Machine-learning estimates, not calculations

{"compound": "LiPb(01-12) deposited on yttrium orthoaluminate (100)", "method": "ML-r²SCAN+rVV10", "remark": "this method failed a lab check: work of separation", "work of separation [J/m²]": 1.32}
{"compound": "holmium monotelluride (100) deposited on lead(111)", "method": "ML-r²SCAN+rVV10", "work of separation [J/m²]": 0.82}
{"compound": "platinum(001)–Si-terminated 312 MAX-structured titanium silicon carbide (0001) interface", "method": "ML-r²SCAN+rVV10", "remark": "this method has passed no lab check, and failed one on pairs that react", "work of separation [J/m²]": 5.61}
{"compound": "P-62m TaN(10-11) on P63/mmc Hf2S(0001)", "method": "ML-r²SCAN+rVV10", "work of separation [J/m²]": 4.59}